crystal, symmetry, case, theory, remark, result
bcc Hf, -, dilute limit of Ni doping, ML-r2SCAN meta-GGA, -, ΔH_sol (elemental solute reference) 0.43 eV
Al on Ga2AsSb(110), -, -, ML-r2SCAN meta-GGA, -, areal energy density of the interface 0.72 J m-2
Sr6YAl6Zn9Pt6, "Amm2, No. 38", -, ML-r2SCAN meta-GGA, -, bulk modulus B0 68 GPa
thallium tin bromide (Tl5Sn3Br12), "P-62m, No. 189", (21-30) surface, ML-RPBE, -, RPBE-calculated adsorption energy E_ads for CO -0.01 eV
C8H8N4O2S, "Cc, No. 9", -, ML-r2SCAN+rVV10, -, bulk modulus B0 13.7 GPa
Zn3Y/a-Al2O3 interface, -, -, ML-r2SCAN meta-GGA, a learned potential made the glass; this method failed a lab check, eWF 3.53 eV
glassy Ga51Se49 (at.%), -, -, ML-r2SCAN with HSE06's shift, a learned potential made the glass; this method failed a lab check, estimated Tauc band gap 1.82 eV
amorphous Ge46As31Se14Te9, -, -, ML-r2SCAN with HSE06's shift, a learned potential made the glass; this method failed a lab check, estimated Tauc band gap 0.47 eV
2L-HfTe3, -, -, ML-r2SCAN+rVV10, this method failed a lab check, W_sep 0.381 J m-2
1L-MoTe2 contacted by Ag(100), -, -, ML-r2SCAN+rVV10 with HSE06 band edges, this method failed a lab check, ΦBn 0.47 eV
CaTi(BO3)2, "R-3, No. 148", -, "ML-HSE06 with spin-orbit coupling where it matters, over all directions", -, electron effective mass m* 4.2 m_e
amorphous Si17Pb12Se71, -, -, ML-r2SCAN+D3, a learned potential made the glass, energy of formation (E_form) -0.28 eV atom⁻¹
bismuth tantalum oxide (Bi4Ta2O11), "P-1, No. 2", -, ML-r2SCAN+rVV10, -, E_f -2.14 eV atom⁻¹
"crystalline Nb3CrN4/a-ZrO2 interface, with 7 O/nm² at the interface", -, -, ML-r2SCAN meta-GGA, a learned potential made the glass; this method failed a lab check, eWF 5.00 eV
TaOs on amorphous ZrO2, -, -, ML-r2SCAN meta-GGA, a learned potential made the glass; this method failed a lab check, eWF 4.05 eV
BSb3O6, P21, -, ML-HSE06 hybrid DFT, -, estimated bandgap energy 3.76 eV